A fitted model's guesses for real and hypothetical materials (not first-principles results):

amorphous SiMgOx (Si:Mg = 76:24) | ML-r²SCAN (remark: a learned potential made the glass) | formation energy -2.9 eV/atom
amorphous Al0.49Si0.34Zr0.17Ox | ML-r²SCAN (remark: a learned potential made the glass) | formation energy -3.1 eV/atom
amorphous Ga–Sb–Te–Se (24 at.% Ga, 32 at.% Sb, 35 at.% Te and 9 at.% Se) | ML-r²SCAN+D3 (remark: a learned potential made the glass) | formation energy -0.2 eV/atom
amorphous Ge–As–Te–S (34 at.% Ge, 6 at.% As, 32 at.% Te and 28 at.% S) | ML-r²SCAN+D3 (remark: a learned potential made the glass) | formation energy -0.1 eV/atom
amorphous silicon lanthanum oxynitride (Si0.84La0.16O1.235N0.457) | ML-r²SCAN (remark: a learned potential made the glass) | formation energy -2.5 eV/atom
amorphous Ga–As–S (16 at.% Ga, 17 at.% As and 67 at.% S) | ML-r²SCAN+D3 (remark: a learned potential made the glass) | formation energy -0.2 eV/atom
amorphous V34Y24Si22Ta20 oxide | ML-r²SCAN (remark: a learned potential made the glass) | formation energy -3.0 eV/atom
amorphous Ge–As–Te (23 at.% Ge, 27 at.% As and 50 at.% Te) | ML-r²SCAN+D3 (remark: a learned potential made the glass) | formation energy 0.1 eV/atom
amorphous Ga67Ti33 oxide | ML-r²SCAN (remark: a learned potential made the glass) | formation energy -2.5 eV/atom
amorphous Si–Sb (15 at.% Si and 85 at.% Sb) | ML-r²SCAN+D3 (remark: a learned potential made the glass) | formation energy 0.0 eV/atom
amorphous silicon magnesium yttrium oxynitride (Si0.78Mg0.14Y0.08O1.301N0.346) | ML-r²SCAN (remark: a learned potential made the glass) | formation energy -2.5 eV/atom
amorphous Mg0.56Al0.35Si0.09Ox | ML-r²SCAN (remark: a learned potential made the glass) | formation energy -3.0 eV/atom
amorphous Al0.53Si0.3Y0.17Ox | ML-r²SCAN (remark: a learned potential made the glass) | formation energy -3.2 eV/atom
amorphous Si65Sc26Al9 oxynitride with 21% N | ML-r²SCAN (remark: a learned potential made the glass) | formation energy -2.7 eV/atom
amorphous Ga–Si–Te–Se (7 at.% Ga, 8 at.% Si, 49 at.% Te and 36 at.% Se) | ML-r²SCAN+D3 (remark: a learned potential made the glass) | formation energy -0.1 eV/atom
amorphous Ge21Sb9Te70 | ML-r²SCAN+D3 (remark: a learned potential made the glass) | formation energy 0.1 eV/atom